Neural-network predictions (not calculations)

Calculations on Se$_2$Te$_3$Zn$_5$ [Pca2$_1$, orthorhombic] with ML-HSE06 hybrid DFT yield a high-frequency dielectric constant ε$_∞$ of 6.91. Calculations on F on O's site in RbBiO2 [R-3m] with ML-HSE06 hybrid DFT (remark: further charges may be stable) yield a charge-state transition level (+/0) referenced to the VBM of 2.54 eV.